Calculated results with some random noise added

compound, symmetry, system, functional, remark, result
m-HfO2, -, complex of aluminum replacing a hafnium atom and a Ca_Hf substitution, approximate HSE06, the host may rearrange around Al_Hf–Ca_Hf(0); the host may rearrange around Al_Hf–Ca_Hf(-1), "0/-1 level, VBM-referenced 0.33 eV"
HfZrO4, Pc, "La on Hf's site next to a vacancy of O, an ordered alloy", approximate HSE06, -, thermodynamic -1/-2 level above the valence band 5.06 eV
rhombohedral perovskite LaAlO3, -, Sr in place of one La atom, approximate HSE06, -, ε(0/-1) − E_V 0.09 eV
4H-SiC, -, C vacancy next to a vacant C site, approximate HSE06, -, ε(+1/0) above the valence band maximum 2.22 eV
zinc-blende GaP, F-43m, Cd_Ga-V_P complex, approximate HSE06, -, -1/-2 thermodynamic level (from VBM) 1.84 eV
wurtzite GaN, -, C_Ga-V_Ga complex, approximate HSE06, -, transition level for -1/-2 relative to the VBM 2.15 eV
fluorite CaF2, -, vacancy left by a missing Ca atom and the O-on-F substitution on neighbouring sites, approximate HSE06, O_F–v_Ca(+1) can rearrange into a lower defect; the host may rearrange around O_F–v_Ca(+1); O_F–v_Ca can rearrange into a lower defect, location of ε(+2/+1) above the valence band edge 0.25 eV
anatase TiO2, I41/amd, H interstitial paired with the Mg_Ti substitutional defect at nearest-neighbour distance, approximate HSE06, the host may rearrange around Mg_Ti–H_i(+2); the host may rearrange around Mg_Ti–H_i(+1), E(+2/+1) − E_VBM 0.98 eV